Compound & Symmetry & Case & Functional & Result \\
\hline
YAcN2 & Pna21 & (100) surface & ML-r²SCAN & specific surface energy 0.93 J m⁻² \\
Co6Ni4Pd3Au11 & P4mm, #99 & - & ML-r²SCAN & predicted energy gap 0.00 eV \\